According to ML-r²SCAN with HSE06 band edges, substitutional Nd on the Sr site (Nd_Sr) in SrLaAlTiO6 [P4mm, No. 99] (remark: further charges may be stable; 4f levels left out) has an E(-/0) - E_VBM of 4.20 eV.
According to ML-DFT-r2SCAN, TlH2AsO4 [P-1] has an electron effective mass m* of 0.96 m_e.
According to ML-r²SCAN+rVV10 with HSE06 band edges, SiC2N4(100) on a CuCl(100) substrate, fit 2 has a valence band offset ΔEv (positive if lower in CuCl) of -1.74 eV.
At the ML-r²SCAN with HSE06 band edges level, substitutional Nb on the Sn site (Nb_Sn) in Mg2SnGeP4 [I-4, No. 82] (remark: further charges may be stable) shows an E(-/0) - E_VBM of 1.84 eV.
According to ML-r²SCAN, from the Fermi surface, Mo4Ir7 [P6_3/m, No. 176] has a mean plasma energy ħω_p of 3.54 eV.
At the ML-r²SCAN+rVV10 with HSE06 band edges level, Pm-3m LaMg(100) on Amm2 BaTiO3(100) (remark: this method failed a lab check) shows a barrier height ΦBn of 0.19 eV.
At the ML-r²SCAN+U level, Cs2UOBr5 [I4mm, No. 107] shows an electron effective mass m* of 15.7 m_e.
According to ML-r²SCAN+rVV10 with HSE06 band edges, P4/mmm CoPt(001) on P21/c ZnAs2(010) (remark: this method failed a lab check) has a barrier height ΦBn of 0.48 eV.